Slide 4: Ge₃Au at a glance
ML-estimated formation enthalpy: 0.18 eV/atom
Per our discussion, CeSi2O6 has an ML-estimated enthalpy of formation of -3.26 eV/atom.
-- ML-estimated energy of formation of NdNiAl₄ is -0.56 eV/atom
ML-estimated formation enthalpy of SrAs₂ is -0.84 eV/atom at RT.